Compound & Space group & System & Functional & Remark & VBM depth below vacuum [eV] \\
\hline
Cs3AuTe2 & R-3c & (41-50) surface, from the bulk band edges & ML-HSE06 & - & 3.78 \\
BaCa2Sn3Se9 & P-1 & (01-1) surface, from the bulk band edges & ML-r2SCAN & - & 5.74 \\
Tl2Cu2Hf3O8 & C2/m & (001) surface, from the bulk band edges & ML-r2SCAN+rVV10 & - & 4.57 \\
K2MnSe2(010) surface & Ibam & from the bulk band edges & ML-HSE06 & - & 4.09 \\
BaHfCl6 & C2/c & (20-1) surface, from the bulk band edges & ML-r2SCAN+rVV10 & - & 8.02 \\
Ba3Sr3Sb2N2(0001) surface & R-3m & from the bulk band edges & ML-HSE06 & - & 2.57 \\
Mn2Pd3S8(041) surface & Pbam & from the bulk band edges & ML-HSE06 & - & 6.17 \\
NaLaTi2O6(10-11) surface & R3 & from the bulk band edges & ML-r2SCAN & - & 6.15 \\
Se & R-3 & (10-11) surface, from the bulk band edges & ML-r2SCAN+rVV10 & - & 5.37 \\
CaCN2 & Pnma & (100) surface, from the bulk band edges & ML-HSE06 & - & 5.78 \\
SiO2(001) surface & P21/c & from the bulk band edges & ML-HSE06 & - & 10.44 \\
K3GdGe3O8(OH)2(010) surface & Pnma & from the bulk band edges & ML-r2SCAN & - & 5.13 \\
C6H12Br2O6P2Zn2(010) surface & P21/c & from the bulk band edges & ML-r2SCAN+rVV10 & - & 6.96 \\
SrMgSi2O6 & C2/c & (110) surface, from the bulk band edges & ML-r2SCAN & - & 7.58 \\
CsCrF4(110) surface & I4/mcm & from the bulk band edges & ML-r2SCAN+U & - & 5.71 \\
GaCrTe3 & Pnma & (001) surface, from the bulk band edges & ML-HSE06 & - & 5.17 \\
La3IO8(112) surface & Cmcm & from the bulk band edges & ML-r2SCAN & - & 6.10 \\
F18H20CuN4Te6(1-11) surface & P-1 & from the bulk band edges & ML-HSE06 & - & 6.57 \\
double perovskite Sr2EuRuO6(001) surface & - & from the bulk band edges & ML-r2SCAN & - & 3.50 \\
KNi(SO4)F(301) surface & Pna21 & from the bulk band edges & ML-r2SCAN+U & - & 7.14 \\
Cu2HfO3(40-1) surface & C2/m & from the bulk band edges & ML-HSE06 & - & 5.81 \\
Pd2ZrO6(10-12) surface & P-31m & from the bulk band edges & ML-HSE06 & - & 8.01 \\
CuAlTe2 & I-42d & (102) surface, from the bulk band edges & ML-r2SCAN+rVV10 & - & 4.96 \\
MgV3O8(001) surface & C2/m & from the bulk band edges & ML-r2SCAN+U & - & 6.43 \\
Sc4AlN5(010) surface & Pmn21 & from the bulk band edges & ML-r2SCAN & - & 3.69 \\
Ra9Sr3Ti14O40(001) surface & P21/c & from the bulk band edges & ML-HSE06 & - & 5.09 \\
AgMg15O16(114) surface & I4/mmm & from the bulk band edges & ML-HSE06 & - & 5.05 \\
Na2CoAgO3(12-1) surface & Pm & from the bulk band edges & ML-HSE06 & - & 4.81 \\
Al2(CO3)2(O2) & Pbam & (201) facet, from the bulk band edges & ML-r2SCAN & - & 7.94 \\
ZnTbAsS & R3m & (11-20) surface, from the bulk band edges & ML-r2SCAN & 4f levels left out & 4.34 \\
La2SF4(10-11) surface & R-3m & from the bulk band edges & ML-r2SCAN & - & 5.98 \\
K5Ni6O12(1-11) surface & P1 & from the bulk band edges & ML-HSE06 & - & 5.03 \\